Crystal  Space group  Case  Method  Defect formation energy [eV]
Ti12Zr  I4/mmm  neutral Ti monovacancy (VTi), μ_Ti at the Ti-rich limit  ML-r²SCAN  1.80
RbSbS2  P2_1/c  neutral S monovacancy (VS), μ_S at the S-rich limit  ML-r²SCAN  1.58
SrMg3Ti4O12  Im-3  neutral O vacancy, O-rich  ML-r²SCAN  5.57
AlCuNa2F7  C2/c  neutral Na monovacancy (VNa), μ_Na at the Na-rich limit  ML-r²SCAN  4.72
Ti3Si  Cmcm  neutral Ti monovacancy (VTi), μ_Ti at the Ti-rich limit  ML-PBEsol  2.46
Pd2W  Immm  neutral Pd monovacancy (VPd), μ_Pd at the Pd-rich limit  ML-LDA  2.42
Ag16B15NO32  P1  neutral B monovacancy (VB), μ_B at the B-rich limit  ML-r2SCAN+rVV10  6.86
MgSi4N4  P4_2/mnm  neutral N monovacancy (VN), μ_N at the N-rich limit  ML-r²SCAN  4.52